Read every value below as a machine-learned estimate of what the stated method would give, not as a calculation or measurement. Some random noise has been added.

At the ML-estimated HSE06 level, the binding energy (drop in energy from two distant neutral defects to one neutral pair) for a single H interstitial and Ca at a site normally held by Si side by side in SiGe (F-43m) is 1.9 eV.
We consider an interface between amorphous Ta0.7La0.3O2.2 and Si(001) containing an extra Al atom between lattice sites (remark: an idealized interface; a learned potential made the glass), for which the ML-estimated r2SCAN interfacial segregation energy is -2.8 eV.
Density functional theory with ML-estimated r2SCAN+rVV10 puts the relaxed separation work for LaScO3(010) (orthorhombic perovskite structure) covered first with O at a dose of 1.3e15 cm^-2 and then with Bi(0001) (remark: this method failed a lab check: a work of adhesion's change between two substrates) at about 1.5 J/m².
In this work, the interface segregation energy for one Zr atom in an interstitial position at the TiSi2/Ge(001) interface (remark: an idealized interface) at the ML-estimated r2SCAN level is -3.0 eV.
For the work of adhesion (energy per area to part the interface into relaxed surfaces, leaving the impurity where the energy is lower) of V-ended A15-type V3Si(001) covered first with an amount of O equivalent to 0.33 ML and then with Mg(0001) (remark: not checked against measurements), ML-estimated r2SCAN yields about 1.2 J/m².
The ML-estimated HSE06 functional places the neutral-pair binding energy for the Ba_Si substitutional defect and the Ca-on-Si substitution on neighbouring sites in SiGe at about 1.55 eV.
For the Mo(110)/La2SiO5(-101) (X1 oxyorthosilicate structure) interface after the addition of P at a coverage of 0.48 ML (remark: this method failed a lab check: a work of adhesion's change between two substrates), the relaxed film-substrate work of separation expected from ML-estimated r2SCAN+rVV10 is about 0.6 J/m2.
